Machine-learning estimates, not calculations

hexagonal lanthanum sesquioxide, interstitial P (P_i) diffusion, q=+1 by surrogate r2SCAN => migration barrier 1.2 eV
β-Si3N4 (space group P63/m), Fe on Si's site next to Zr on Si's site by ML-estimated HSE06 (remark: shallow levels aren't counted) => transition level ε(-1/-2) measured down from the CBM 2.05 eV